Within ML-r²SCAN+rVV10, cubic Gd3Sc10Al6Bi12Pd9 (Pn-3m) is found to have an elastic constant C44 of 44.4 GPa. cubic GaAuH3 (Pm-3m) was studied in ML-r2SCAN meta-GGA, where its elastic constant C44 equals 21.0 GPa. Within ML-r2SCAN meta-GGA, orthorhombic Ga3Al13 (Amm2) is found to have an elastic constant C44 of 28.1 GPa. Within ML-r²SCAN+rVV10, cubic K3SnO (Pm-3m) is found to have an elastic constant C44 of 16.2 GPa. Within ML-r2SCAN meta-GGA, triclinic AuSiF6 (P-1) is found to have an elastic constant C44 of 21.4 GPa. Within ML-r2SCAN meta-GGA, hexagonal CoBa6Ge2 (P-62m) is found to have an elastic constant C44 of 12.0 GPa. Within ML-r²SCAN+rVV10, orthorhombic La14Gd2Se3S21 (Fddd) is found to have an elastic constant C44 of 24.4 GPa. monoclinic Ba6Ir3Au (C2/c) was studied in ML-r2SCAN meta-GGA, where its elastic constant C44 equals 11.4 GPa. Within ML-r²SCAN+rVV10, tetragonal FeIr4 (I4/m) is found to have an elastic constant C44 of 223.2 GPa. Within ML-r2SCAN meta-GGA, rhombohedral Ca2Mg3Al (R-3m) is found to have an elastic constant C44 of 26.8 GPa. Within ML-r2SCAN meta-GGA, hexagonal BaIn2 (P6/mmm) is found to have an elastic constant C44 of 19.1 GPa. orthorhombic Ga3Zn (Fmmm) was studied in ML-r2SCAN meta-GGA, where its elastic constant C44 equals 8.0 GPa. Within ML-r2SCAN meta-GGA, hexagonal Y3NiGaS7 (P6_3) is found to have an elastic constant C44 of 41.4 GPa. Within ML-r2SCAN meta-GGA, Nd2Zn6Cd6B3Pd18 (Fm-3m) is found to have an elastic constant C44 of 42.5 GPa. Within ML-r2SCAN meta-GGA, cubic CeIr4Sn12 (Im-3) is found to have an elastic constant C44 of 31.7 GPa. hexagonal SrPd3In2 (P6/mmm) was studied in ML-r2SCAN meta-GGA, where its elastic constant C44 equals 42.9 GPa.